HfTa9Ga2 in P4/mmm / ML-r2SCAN / R at λ = 650 nm: 60 %